Surrogate-model predictions for known or invented materials (not first-principles results):

Ti [P63/mmc], dilute Sr solute by ML-r2SCAN meta-GGA -> E_sol relative to the pure solute element 3.3 eV